According to ML-r2SCAN+rVV10 with HSE06 band edges, P42/ncm AuI(001) on F-43m ErAuSn(100) (remark: 4f levels left out) has a valence band offset ΔE_v (positive if lower in ErAuSn) of -1.26 eV.